Estimates, from a fitted model

For each compound: ML-estimated formation enthalpy [eV/atom]; ML-estimated Debye characteristic temperature [K]; ML-estimated average atomic volume [Å^3]; ML-estimated thermal conductivity κ [W m⁻¹ K⁻¹]
AgF$_5$Sn, -2.2, 223, 14.9, 1.17
Cl$_2$O, 0.02, 158, 22, 2.39
NNa, -0.09, 387, 14.6, 8.9
Ir$_{0.13}$Co$_{0.87}$O$_2$, -1.0, 433, 10.3, 13.1
Si2Ni3O7, -2.2, 666, 9.8, 6.8
Mn3Al2(BaO4)3, -2.8, 409, 13.6, 2.25
HoKO$_2$, -3.1, 400, 15.9, 5.3
Li8SiS6, -1.4, 448, 16.7, 2.79
TlP3, -0.03, 192, 23, 2.07
Dy2Zr2O7, -3.8, 517, 13.1, 1.94
Ba$_3$DyI$_9$, -1.9, 126, 42, 0.399
Cd$_3$O$_6$S, -1.5, 300, 13.3, 2.81
Mn$_{0.95}$Zn$_{0.05}$PO$_{5.5}$H$_4$, -1.7, 436, 9.4, 1.61
molybdenum monocarbide (MoC), -0.19, 756, 10.3, 130
ClIMn$_2$, -0.75, 180, 25, 1.56
NaAg3Te2, -0.36, 142, 25, 0.297